Approximate values: calculated results with some random noise added.

For the F–vacancy complex (F_O–v_Ge) in α-quartz GeO2 (P3121) (remark: F_O–v_Ge(-3) may not be converged; F_O–v_Ge can rearrange into a lower defect), the (-/3-) transition level above the valence band expected from approximate PBE0 is 4.59 eV.
For reference, the approximate HSE06 (2+/+) double donor level above the valence band for the C–N complex (C_Ga–N_i) in wurtzite GaN (P63mc) is 1.03 eV.
Property: (0/-) acceptor level above the valence band; system: an Al substitutional on Si (Al_Si) in ZrSiO4 (I41/amd); approximate HSE06 value: 0.6 eV.
Evaluating the (-/2-) double acceptor level above the valence band for the Si–Ta complex (Si_Zr–Ta_Zr) in monoclinic ZrO2 (P21/c) (remark: some electrons of Si_Zr–Ta_Zr(-2) may be the host's own) with approximate HSE06 gives about 5.1 eV.
With the approximate HSE06 functional, the (-/2-) double acceptor level above the valence band for the vacancy–vacancy complex (v_S–v_S) in 2H-WS2 (remark: v_S–v_S(-2) has its parts in two layers) works out to 1.79 eV.
If approximate HSE06 is used for the C–Li complex (C_N–Li_Al) in wurtzite AlN (remark: C_N–Li_Al(+5) can rearrange into a lower defect; C_N–Li_Al(+5) may not be converged; C_N–Li_Al(+4) can rearrange into a lower defect; C_N–Li_Al(+4) may not be converged; C_N–Li_Al can rearrange into a lower defect), the resulting (5+/4+) transition level above the valence band is about 0.44 eV.
Applied to the O–vacancy complex (O_F–v_Ca) in CaF2 (calcium fluoride) (Fm-3m) (remark: O_F–v_Ca(+1) can rearrange into a lower defect; the host may rearrange around O_F–v_Ca(+1); O_F–v_Ca can rearrange into a lower defect), approximate r2SCAN gives the (2+/+) double donor level above the valence band as -0.09 eV.
Turning to the Ga–Sc complex (Ga_Hf–Sc_Hf) in HfZrO4 (hafnium zirconium oxide) (Pc, alloy in an ordered configuration) (remark: Ga_Hf–Sc_Hf(-4) can rearrange into a lower defect; some electrons of Ga_Hf–Sc_Hf(-4) may be the host's own; the host may rearrange around Ga_Hf–Sc_Hf(-4)), the approximate HSE06 (2-/4-) transition level above the valence band amounts to about 5.47 eV.
Going by approximate HSE06, the (-/2-) double acceptor level above the valence band for C on S's site next to W on Mo's site in 2H-MoS2 (P63/mmc) (remark: at or just beyond a band edge in HSE06) should be 1.5 eV.
System: the Ga–vacancy complex (Ga_Si–v_Si) in 4H-SiC (remark: Ga_Si–v_Si(0) can rearrange into a lower defect; Ga_Si–v_Si(-1) can rearrange into a lower defect; Ga_Si–v_Si can rearrange into a lower defect); functional: approximate r2SCAN; (0/-) acceptor level above the valence band: 1.0 eV.
Note that the approximate r2SCAN (+/-) transition level above the valence band for the C–F complex (C_Si–F_i) in c-Si is 0.82 eV.
The entry for the F–N complex (F_O–N_O) in HfZrO4 (hafnium zirconium oxide) (Pc, alloy in an ordered configuration) (remark: the host may rearrange around F_O–N_O(+6); F_O–N_O(+6) may not be converged) records the approximate HSE06 (6+/4+) transition level above the valence band as about 1.30 eV.
Entry for the Ca–vacancy complex (Ca_Zr–v_O) in baddeleyite (ZrO2): approximate r2SCAN (-/2-) double acceptor level above the valence band = about 4.0 eV.
The value we adopt for the approximate HSE06 (-/2-) double acceptor level above the valence band of the Nb–Sc complex (Nb_Zr–Sc_Zr) in monoclinic ZrO2 is about 4.43 eV.
Here the (+/0) donor level above the valence band for Ca on Ga's site next to a vacancy of Ga in wurtzite GaN (P63mc) (remark: Ca_Ga–v_Ga(+1) can rearrange into a lower defect; the host may rearrange around Ca_Ga–v_Ga(+1); the host may rearrange around Ca_Ga–v_Ga(0); Ca_Ga–v_Ga can rearrange into a lower defect) is given by approximate HSE06 as 1.55 eV.
